Zr6Sc3Mo3PRu (C2) by ML-DFT-r2SCAN -> predicted E$_g$ 0.0 eV
Cs$_4$Np$_2$P$_6$S$_{18}$ (P$\bar{1}$) by ML-r2SCAN+rVV10 -> m$_e$* 19 m₀
Cmcm TaB(010) on F-43m BAs(111)A, fit 3 by ML-r2SCAN+rVV10 with HSE06 band edges (remark: this method failed a lab check) -> electron injection barrier 1.1 eV
amorphous 57Sc$_2$O$_3$-43Al$_2$O$_3$ (mol%) by ML-r2SCAN+rVV10 (remark: a learned potential made the glass) -> mass density 3.6 g/cc
ruthenium aluminide (110) coating on corundum-type indium oxide (11$\bar{2}$0) by ML-r2SCAN+rVV10 with HSE06 band edges -> electron injection barrier -0.6 eV
β-Al$_{1.25}$In$_{0.25}$Ga$_{0.5}$O$_3$/β-(Al$_x$Ga$_{1-x}$)$_2$O$_3$ (x = 0.625) heterojunction, pseudomorphic on β-Al$_{1.25}$In$_{0.25}$Ga$_{0.5}$O$_3$(001) by an ML model of a dielectric-dependent hybrid+SOC (remark: this method failed a lab check) -> conduction band offset of the second layer with respect to the first layer 0.5 eV
Ba2SrBeO4 (P-3c1) by ML-DFT-HSE06 (remark: without LO-TO splitting) -> ω$_{max}$(Γ) 830 cm^-1
arsenic (0001)/indium nitride (11$\bar{2}$0) interface by ML-r2SCAN+rVV10 with HSE06 band edges (remark: this method failed a lab check) -> electron injection barrier -0.9 eV